ML-r2SCAN+rVV10 predicts that monolayer ZrSe2 on WSi2(110) has a work per unit area to rigidly separate the interface of 0.95 J/m^2.
ML-r2SCAN+rVV10 predicts that ML MoSi₂N₄ supported on Pt₃Sn (111) has a work per unit area to rigidly separate the interface of 0.47 J/m^2.
ML-r2SCAN+rVV10 predicts that ML WS₂ supported on NbN (100) has a work per unit area to rigidly separate the interface of 1.01 J/m^2.
ML-r2SCAN+rVV10 predicts that ML ZrNCl supported on Cu (100) has a work per unit area to rigidly separate the interface of 0.44 J/m^2.
ML-r2SCAN+rVV10 gives ML WSSe (Se side down) supported on Nb₂CS₂ a work per unit area to rigidly separate the interface of 0.36 J/m^2.
ML-r2SCAN+rVV10 gives ML PdS₂ supported on CoSi₂ (111) a work per unit area to rigidly separate the interface of 1.14 J/m^2.
ML-r2SCAN+rVV10 predicts that monolayer PbI2 on Ag(110) has a work per unit area to rigidly separate the interface of 0.43 J/m^2.
ML-r2SCAN+rVV10 gives ML Sb₂Te₃ supported on VN (100) a work per unit area to rigidly separate the interface of 0.54 J/m^2.
ML-r2SCAN+rVV10 gives monolayer BiOBr on Ta(100) a work per unit area to rigidly separate the interface of 0.90 J/m^2.
ML-r2SCAN+rVV10 predicts that monolayer phosphorene on TaN(100) has a work per unit area to rigidly separate the interface of 2.99 J/m^2.
ML-r2SCAN+rVV10 predicts that ML α-In₂Se₃ (tetrahedral In down) supported on Al (110) has a work per unit area to rigidly separate the interface of 0.71 J/m^2.
ML-r2SCAN+rVV10 predicts that monolayer BiOBr on Ta2Se has a work per unit area to rigidly separate the interface of 0.27 J/m^2.